Hg$_{3}$B$_{2}$Pb$_{4}$NF$_{17}$ [P2$_{1}$2$_{1}$2$_{1}$] | ML-r2SCAN | energy offset between the first and second valence bands: 0.00 eV
C$_{6}$H$_{15}$Br$_{3}$N$_{3}$P$_{3}$ [P1] | ML-r²SCAN+rVV10 | energy offset between the first and second valence bands: 0.16 eV
Y$_{2}$Ga$_{4}$Cu$_{2}$Sn$_{3}$S$_{13}$ [P2$_{1}$/m] | ML-r²SCAN+rVV10 | energy offset between the first and second valence bands: 0.01 eV
K$_{2}$ZnZr$_{2}$Se$_{6}$ [C2/m] | ML-r²SCAN+rVV10 | energy offset between the first and second valence bands: 0.00 eV
MgGa$_{2}$ZrO$_{6}$ [R3] | ML-r2SCAN | energy offset between the first and second valence bands: 0.00 eV
C10H10AgN3Fe5 [P-1] | ML-r²SCAN+rVV10 | energy offset between the first and second valence bands: 0.01 eV
CaTi$_{3}$SiN$_{6}$ [Pbca] | ML-r2SCAN | energy offset between the first and second valence bands: 0.00 eV
C$_{5}$H$_{3}$AgBrHfO$_{3}$P [C2/c] | ML-r²SCAN+rVV10 | energy offset between the first and second valence bands: 0.00 eV
CsCaI2Br [P4/mmm] | ML-r²SCAN+rVV10 | energy offset between the first and second valence bands: 0.01 eV
C$_{22}$H$_{16}$Cd$_{3}$As$_{30}$S$_{6}$ [P$\bar{1}$] | ML-r²SCAN+rVV10 | energy offset between the first and second valence bands: 0.05 eV
Rb3ZnSn4 [Pmmn] | ML-r2SCAN | energy offset between the first and second valence bands: 0.02 eV
Ag$_{4}$Zr$_{2}$Ge$_{3}$O$_{12}$ [R$\bar{3}$c] | ML-r2SCAN | energy offset between the first and second valence bands: 0.00 eV